Estimates, from a fitted model

# ML-estimated highest zone-centre phonon frequency [cm⁻¹]; ML-estimated formation enthalpy [eV/atom]; ML-estimated T_m [K]; ML-estimated polycrystalline shear modulus [GPa]; ML-estimated volume per atom [Å³]
ErTaBi is 184 -0.49 2000 40.6 24
yttrium iron telluride (Y6FeTe2) is 184 -0.76 1700 33.3 27
chromium tin sulfide (CrSnS4) is 379 -0.65 1200 27.5 20
VTe4Ir is 254 -0.33 1300 22.9 25
mercury cadmium selenide (Hg0.59Cd0.41Se) is 191 -0.42 1100 15.6 28
calcium nickel oxide (Ca2NiO4) is 652 -2.31 1700 60 11.7
Li4SiO4 (Cmcm) is 954 -2.69 1500 58 9.1
magnesium lanthanum cadmium carbide (Mg22.97La6Cd0.03C) is 344 -0.16 990 21.5 26